Machine-learning estimates, not calculations

{"formula": "alpha-quartz SiO2", "sg": "P3221", "case": "As on Si's site next to I on O's site", "xc": "ML-predicted HSE06 hybrid DFT", "remark": "shallow levels aren't counted", "(-/2-) level relative to the valence band maximum [eV]": 7.72}
{"formula": "m-HfO2", "case": "Hf-site La next to O-site Te", "xc": "ML-HSE06 hybrid DFT", "remark": "shallow levels aren't counted", "(-/3-) level relative to the valence band maximum [eV]": 5.59}
{"formula": "baddeleyite (ZrO2)", "case": "Zr-site Ag next to Zr-site Hf", "xc": "surrogate HSE06 hybrid DFT", "remark": "shallow levels aren't counted", "(0/-) level relative to the valence band maximum [eV]": 0.92}
{"formula": "corundum (Al2O3)", "case": "Al-site Si next to interstitial Ni", "xc": "ML-HSE06 hybrid DFT", "remark": "shallow levels aren't counted", "(3+/2+) level relative to the valence band maximum [eV]": 2.35}
{"formula": "HfZrO4", "sg": "Pc", "case": "Zr-site Mn next to Hf-site Si, ordered alloy", "xc": "ML-HSE06 hybrid DFT", "remark": "shallow levels aren't counted", "(3-/4-) level relative to the valence band maximum [eV]": 5.38}
{"formula": "ZrSiO4", "sg": "I41/amd", "case": "Ca on Zr's site next to Ga on Zr's site", "xc": "surrogate HSE06 hybrid DFT", "remark": "shallow levels aren't counted", "(0/-) level relative to the valence band maximum [eV]": 0.81}
{"formula": "h-BN", "sg": "P63/mmc", "case": "Si on N's site next to interstitial Be", "xc": "ML-HSE06 hybrid DFT", "remark": "shallow levels aren't counted", "(+/-) level relative to the valence band maximum [eV]": 4.72}
{"formula": "HfSiO4", "sg": "I41/amd", "case": "Ge on Si's site next to Y on Hf's site", "xc": "ML-estimated HSE06 hybrid DFT", "remark": "shallow levels aren't counted", "(+/0) level relative to the valence band maximum [eV]": 0.08}
{"formula": "C-type Y2O3", "case": "Y-site As next to interstitial Li", "xc": "ML-estimated HSE06 hybrid DFT", "remark": "shallow levels aren't counted", "(3+/+) level relative to the valence band maximum [eV]": 2.49}
{"formula": "4H-SiC", "sg": "P63mc", "case": "vanadium (V, which isn't a vacancy) on Si's site next to interstitial Be", "xc": "surrogate HSE06 hybrid DFT", "remark": "shallow levels aren't counted", "(2+/+) level relative to the valence band maximum [eV]": 0.71}
{"formula": "diamond cubic Si", "sg": "Fd-3m", "case": "interstitial N next to interstitial vanadium", "xc": "ML-HSE06 hybrid DFT", "remark": "shallow levels aren't counted", "(+/0) level relative to the valence band maximum [eV]": 0.7}
{"formula": "β-Ga2O3", "sg": "C2/m", "case": "Ga-site Nb next to Ga-site Zr", "xc": "ML-predicted HSE06 hybrid DFT", "remark": "shallow levels aren't counted", "(3+/2+) level relative to the valence band maximum [eV]": 2.46}
{"formula": "C", "sg": "Fd-3m", "case": "interstitial Be next to interstitial Cr", "xc": "ML-predicted HSE06 hybrid DFT", "remark": "shallow levels aren't counted", "(2+/+) level relative to the valence band maximum [eV]": 1.96}
{"formula": "rutile (TiO2)", "case": "Ti-site C next to Ti-site Mn", "xc": "surrogate HSE06 hybrid DFT", "remark": "shallow levels aren't counted", "(-/3-) level relative to the valence band maximum [eV]": 3.17}
{"formula": "zinc blende GaP", "sg": "F-43m", "case": "Ga-site Cd next to Ga-site Y", "xc": "ML-HSE06 hybrid DFT", "remark": "shallow levels aren't counted", "(0/-) level relative to the valence band maximum [eV]": 0.1}
{"formula": "CuAu-type InGaAs2", "case": "In-site Nb next to Ga-site Zn, ordered alloy", "xc": "ML-HSE06 hybrid DFT", "remark": "shallow levels aren't counted", "(+/-) level relative to the valence band maximum [eV]": 0.56}
{"formula": "β-Si3N4", "case": "Si-site Ge next to Si-site Sc", "xc": "surrogate HSE06 hybrid DFT", "remark": "shallow levels aren't counted", "(+/0) level relative to the valence band maximum [eV]": 0.05}
{"formula": "hexagonal GaN", "case": "N-site F next to Ga-site Sn", "xc": "surrogate HSE06 hybrid DFT", "remark": "shallow levels aren't counted", "(3+/+) level relative to the valence band maximum [eV]": 1.44}
{"formula": "zinc blende GaAs", "case": "antisite As on the Ga sublattice next to an As vacancy", "xc": "surrogate HSE06 hybrid DFT", "remark": "shallow levels aren't counted", "(+/0) level relative to the valence band maximum [eV]": 0.9}
{"formula": "cubic In2O3", "case": "In-site Mo next to an In interstitial", "xc": "surrogate HSE06 hybrid DFT", "remark": "shallow levels aren't counted", "(5+/4+) level relative to the valence band maximum [eV]": 1.24}
{"formula": "2H-WSe2", "sg": "P63/mmc", "case": "Cl on Se's site next to Si on Se's site", "xc": "estimated HSE06 hybrid DFT", "remark": "shallow levels aren't counted", "(0/-) level relative to the valence band maximum [eV]": 0.66}
{"formula": "rock salt MgO", "case": "Mg-site Ga next to interstitial C", "xc": "ML-predicted HSE06 hybrid DFT", "remark": "shallow levels aren't counted", "(0/-) level relative to the valence band maximum [eV]": 4.57}
{"formula": "zinc blende CdTe", "sg": "F-43m", "case": "Cd-site Ta next to interstitial H", "xc": "surrogate HSE06 hybrid DFT", "remark": "shallow levels aren't counted", "(2+/0) level relative to the valence band maximum [eV]": 0.93}
{"formula": "zincite (ZnO)", "case": "Zn-site Ag next to a Zn vacancy", "xc": "estimated HSE06 hybrid DFT", "remark": "shallow levels aren't counted", "(0/-) level relative to the valence band maximum [eV]": 0.87}